Wherever a method is named below, the value is a machine-learned estimate of what it would give, not a calculation or measurement. Some random noise has been added.

Checked the surrogate r2SCAN relaxed work of separation (impurity left on the energetically preferred surface) for the interface between Au(111) and SiC(110) (zinc blende structure) containing 11.7 H atoms per square nanometre (remark: not checked against measurements) and got 0.2 J/m².
Q: What is the surrogate r2SCAN+rVV10 relaxed work of separation (cost per unit area of detaching the film, with the impurity on the more favourable face) for Cu(001) deposited over O at a coverage of 0.15 ML on VSi-ended V3Si(001) (A15 structure) (remark: this method has passed no lab check, and failed one on pairs that react)? A: 3.0 J/m².
For Ir(111) on Ti-ended Ti5Si3(10-11) (Mn5Si3 structure) with a sheet density of 9.0e14 P atoms per cm² between them (remark: not checked against measurements), the relaxed work of separation (cost per unit area of detaching the film, with the impurity on the more favourable face) expected from surrogate r2SCAN is 2.8 J/m2.
The surrogate r2SCAN+rVV10 number for the work of separation (relaxed separated slabs minus the joined interface, per unit area, with the impurity on its preferred side) of an overlayer of In(101) on VSi-ended A15-type V3Si(001) with 4.6 atoms/nm² of Si at the buried interface (remark: this method has passed no lab check, and failed one on pairs that react) is 1.5 J/m2.
We consider the interface between Cd(0001) and Al-ended AlB2(0001) (aluminium diboride structure) containing H at an areal density of 11.0 nm^-2 (remark: this method has passed no lab check, and failed one on pairs that react), for which the surrogate r2SCAN+rVV10 relaxed work of separation (cost per unit area of detaching the film, with the impurity on the more favourable face) is about 0.8 J/m2.
[surrogate r2SCAN] The relaxed work of separation for Au(001)/SnO2(100) (rutile structure) with Cl at 3/4 monolayer coverage between film and substrate (remark: not checked against measurements) is 0.1 J/m2.
For a system consisting of an overlayer of Ir(111) on scheelite-type CaWO4(001) with an amount of B equivalent to 0.69 ML at the buried interface (remark: this method failed a lab check: a work of adhesion's change between two substrates), the surrogate r2SCAN+rVV10 relaxed separation energy per unit area is about 1.2 J/m2.
Question: For Ru(0001) deposited over B at 10.4 atoms per nm² on Zr-ended orthorhombic perovskite-type CaZrO3(010) (remark: not checked against measurements), what is the relaxed separation work in surrogate r2SCAN? Answer: about 2.6 J/m².
In the surrogate r2SCAN+rVV10 description of Co(0001) deposited over an amount of C equivalent to 0.39 ML on ζ-Fe2N-type Mo2C(101) (remark: this method has passed no lab check, and failed one on pairs that react), the film-substrate work of separation (including relaxation, with the impurity remaining on the surface where it is more stable) is about 3.7 J/m².
